| Crystal | Space group | Case | Theory | Remark | Result |
|---|---|---|---|---|---|
| CdAl2Te4 | I-4 | (101) surface | ML-r²SCAN+rVV10 | - | surface energy γ 0.5 J/m² |
| ordered GaAs0.25P0.75 | P-43m | (100)-oriented surface | ML-RPBE | - | energy of hydrogen adsorption with the revised Perdew–Burke–Ernzerhof (RPBE) functional 0.2 eV |
| TaP (101)/Bi2Te3 (0001) | - | - | ML-r²SCAN+rVV10 with HSE06 band edges | this method failed a lab check | electron barrier height -0.6 eV |
| Rb7LiSn14BiBr39 | Cmmm | - | ML-r²SCAN+rVV10 | - | effective mass (holes) 1.0 m_e |
| SrY7V7O28(SO4) | I222 | (100)-oriented surface | ML-r2SCAN | - | surface energy γ 0.8 J/m² |
| amorphous 47.4SiO2-37HfO2-15.6La2O3 (mol%) | - | - | ML-r²SCAN+rVV10 | a learned potential made the glass | formation energy relative to the pure elements -3.5 eV atom⁻¹ |
| amorphous Si70Mg26La4 oxynitride with 7% N | - | - | ML-r2SCAN | a learned potential made the glass | energy of formation (E_form) -2.8 eV atom⁻¹ |
| ReO3 on Ge(110) | - | - | ML-r²SCAN with HSE06 band edges | this method failed a lab check | electron barrier height 0.5 eV |
| magnesium tin sulfide (MgSnS2) | Pna2_1 | - | ML-r²SCAN+rVV10 | - | bulk modulus 37 GPa |
| single-layer ZrSe2/TaN (100) interface | - | - | ML-r²SCAN+rVV10 | - | unrelaxed work of separation W_sep 1.7 J/m² |
| Ba2As2Se5 | C2/m | - | ML-r²SCAN+rVV10 | - | average electron effective mass 0.3 m_e |
| bismuth indium sulfide (BiInS3) | P2_1/m | Ni_Bi center, in the growth that favours it most | ML-r²SCAN+rVV10 with HSE06 band edges | further charges may be stable | defect formation energy at mid-gap 1.0 eV |
| zirconium palladium carbide (Zr3PdC2) | P6_3/mmc | Pd and Zr on each other's sites, charge: 0 | ML-r2SCAN | - | swap energy ΔE_swap for two nearby atoms 3.0 eV |
| rubidium hafnium ruthenium oxide (Rb4Hf2RuO9) | C2/c | - | ML-HSE06 | - | predicted band gap 1.9 eV |
| amorphous 41Ta2O5-36Al2O3-23Nb2O5 (mol%) | - | - | ML-r²SCAN+rVV10 | a learned potential made the glass | tensile modulus 94 GPa |
| HfPd5Pb2 intermetallic | I4/mmm | - | ML-r2SCAN | - | ωp 3.6 eV |
| Mo2B/α-Ga2O3 (0001) Schottky contact | - | - | ML-r2SCAN | - | specific interface energy γi 1.4 J/m² |
| single-layer BiOCl/Ni (100) interface | - | - | ML-r²SCAN+rVV10 with HSE06 band edges | this method failed a lab check | electron barrier height -0.3 eV |
| single-layer GeS/Pt3Sn (111) interface | - | - | ML-r²SCAN+rVV10 with HSE06 band edges | this method failed a lab check | electron barrier height 1.2 eV |
| film of cubic CdS (111)A on CaGa4O7 (110) | - | - | ML-r²SCAN+rVV10 | this method failed a lab check | W_sep 1.2 J/m² |
| Zr2TlN MAX phase | - | (10-12)-oriented surface | ML-r2SCAN | - | work function φ 3.4 eV |
| Na4Cu6Zn2Y4S13 | I-42m | (001)-oriented surface | ML-r2SCAN | - | surface energy γ 0.5 J/m² |
| β-Al0.5In0.25Ga1.25O3/β-(Al0.375Ga0.625)2O3 heterostructure on a (001) β-Al0.25Ga1.75O3 substrate | - | - | an ML model of a dielectric-dependent hybrid+SOC | this method failed a lab check | valence band discontinuity ΔEv (positive if higher in the first layer) 0.1 eV |
| yttrium molybdenum oxide (Y2MoO6) | I4_1/acd | - | ML-r2SCAN | - | high-frequency relative permittivity 4.2 |
| Ca6GaNi15B2C8 | I-43m | - | ML-r2SCAN | - | predicted band gap 0.0 eV |
| indium titanate | Ibca | - | ML-r²SCAN+U and HSE06 | - | high-frequency relative permittivity 4.5 |
| amorphous Pb44Fe38S18 oxide | - | - | ML-r²SCAN+rVV10 | a learned potential made the glass | formation energy relative to the pure elements -1.8 eV atom⁻¹ |
| Cs2NaCuTeS9 | P-1 | - | ML-r²SCAN+rVV10 | - | modulus of rigidity 8 GPa |
| cesium lithium cadmium oxide (CsLiCd3O4) | Cm | Cd_Cs center, in the growth that favours it most | ML-r²SCAN with HSE06 band edges | further charges may be stable | defect formation energy at mid-gap 0.4 eV |
| Na6Li3Ag3As2P4O21 | P2_1/c | - | ML-r2SCAN | - | predicted band gap 2.7 eV |
| Hf4MgMn2V2Ag6N3 | P3 | - | ML-r2SCAN | - | modulus of rigidity 63 GPa |
| Sc6AsO12 | R-3 | (10-11)-oriented surface | ML-r2SCAN | - | surface energy γ 1.0 J/m² |